PmAg2HgSI5 (110) surface [Cmc21, #36] by ML-r2SCAN+rVV10 (remark: 4f levels left out) → ionization potential (IP) 6.06 eV
single-layer germanium monosulfide/molybdenum(111) by ML-r2SCAN+rVV10 → unrelaxed interfacial cleavage energy 4.55 J/m2
Mn [P4132], dilute Sb solute by ML-DFT-r2SCAN → enthalpy of solution from the pure element -0.15 eV
Mg5O4S (105) surface [Immm, #71] by ML-r2SCAN+rVV10 → ionization potential (IP) 4.77 eV
ScAlTe3 [Cc, #9] by ML-DFT-r2SCAN → average LTC at 300 K excluding isotope scattering, from r2SCAN Boltzmann transport calculations 2.21 W m-1 K-1
NaInCl2 [Cm] by ML-r2SCAN+rVV10 → bulk modulus B 19.2 GPa
NOBrF4 [I4cm, #108] by ML-r2SCAN+rVV10 → average electron effective mass 3.5 m0
bismuth(0001)–platinum silicide (210) interface by ML-r2SCAN+rVV10 (remark: this method failed a lab check) → W_sep 0.98 J/m2